formula & symmetry & method & index of refraction at 589 nm \\
\hline
La2ZnNiS6 & P21, monoclinic & ML-r²SCAN+rVV10 shifted to the HSE06 gap & 3.33 \\
BaPtSb2S7 & Pnma, orthorhombic & ML-r²SCAN shifted to the HSE06 gap & 3.41 \\
AgInSe2 & I4mm, tetragonal & ML-r²SCAN+rVV10 shifted to the HSE06 gap & 3.13 \\
Cs2Cd6Se7 & Ibam, orthorhombic & ML-r²SCAN+rVV10 shifted to the HSE06 gap & 2.59 \\
Cs4La3CeO8 & R-3m, rhombohedral & ML-r²SCAN+U shifted to the HSE06 gap & 1.92 \\
K4Tc2OCl10 & I4/mmm, tetragonal & ML-r²SCAN+rVV10 shifted to the HSE06 gap & 1.99 \\
Ca3CoScO6 & R-3c, rhombohedral & ML-r²SCAN+U shifted to the HSE06 gap & 2.05 \\
Zn2HfO4 & Cc & ML-r²SCAN shifted to the HSE06 gap & 1.99 \\
Ca6N3HI2 & P-3m1 & ML-r²SCAN+rVV10 shifted to the HSE06 gap & 2.35 \\
CoAl7O12 & R-3, rhombohedral & ML-r²SCAN shifted to the HSE06 gap & 1.86 \\
C15H14F2N2O & P21212, orthorhombic & ML-r²SCAN+rVV10 shifted to the HSE06 gap & 1.76 \\
C30Cs16CuN6Pd2 & P-1, triclinic & ML-r²SCAN+rVV10 shifted to the HSE06 gap & 2.03 \\
Hf3O3N2 & Cmc21, orthorhombic & ML-r²SCAN shifted to the HSE06 gap & 2.25 \\
Cs2NiP4O12 & Pnma, orthorhombic & ML-r²SCAN shifted to the HSE06 gap & 1.57 \\
Al2Te3 & I41md, tetragonal & ML-r²SCAN+rVV10 shifted to the HSE06 gap & 2.72 \\
Sr2CuAlS5 & Cmc21 & ML-r²SCAN+rVV10 shifted to the HSE06 gap & 2.17 \\
MgSiTe3 & R-3, rhombohedral & ML-r²SCAN shifted to the HSE06 gap+SOC & 3.52 \\
Cu2Te4As2PbO15 & P21/c & ML-r²SCAN+U shifted to the HSE06 gap & 2.08 \\
Cs5I4Br & Immm & ML-r²SCAN+rVV10 shifted to the HSE06 gap & 1.71 \\
Rb2ThAg2S4 & C222, orthorhombic & ML-r²SCAN+rVV10 shifted to the HSE06 gap & 2.39 \\
La2Te3 & I222, orthorhombic & ML-r²SCAN+rVV10 shifted to the HSE06 gap & 3.76 \\
Ba8Hf3Sb4O24 & I4/mmm & ML-r²SCAN shifted to the HSE06 gap & 1.99 \\
C6H8Br2O2Se & P-1, triclinic & ML-r²SCAN+rVV10 shifted to the HSE06 gap & 1.95 \\
SrBi2O4 & Fdd2, orthorhombic & ML-r²SCAN shifted to the HSE06 gap & 2.43 \\